Formula, Space group, System, Functional, Barrier height for migration [eV]
GST-147, "P3̄m1, no. 164", "Ge vacancy (Va_Ge) diffusion, ion charge: 2, path: the easiest", ML-HSE06 on a learned potential's paths, 1.59
palladium(II) selenide, "P4₂/m, no. 84", "Pd vacancy (Va_Pd) diffusion, ion charge: 2, path: the easiest", ML-r²SCAN on a learned potential's paths, 1.49
K-Au-Ga compound KAu₄Ga₆, "I4/mmm, no. 139", "Au vacancy (Va_Au) diffusion, path: the easiest", ML-r²SCAN on a learned potential's paths, 1.02
cesium rhodium telluride CsRh₆Te₂, "P4/mmm, no. 123", "Rh vacancy (Va_Rh) diffusion, path: the easiest", ML-r²SCAN on a learned potential's paths, 1.58
Rb₃AlCoSn₉As₁₁, "P1̄, no. 2", "Al vacancy (Va_Al) diffusion, ion charge: 3, path: the easiest", ML-HSE06 on a learned potential's paths, 1.65
zinc scandium rhodium oxide ZnScRhO₄, "Imma, no. 74", "migration of the Zn interstitial, ion charge: 2, path: the easiest", ML-HSE06 on a learned potential's paths, 0.14
Sc2WO6, P21/c, "Sc migration by the vacancy mechanism, charge: 3, path: the easiest", ML-HSE06 on a learned potential's paths, 1.97
titanium sesquioxide, "Ia3̄, no. 206", "O vacancy (Va_O) diffusion, ion charge: 2, path: the easiest", ML-r²SCAN on a learned potential's paths, 1.21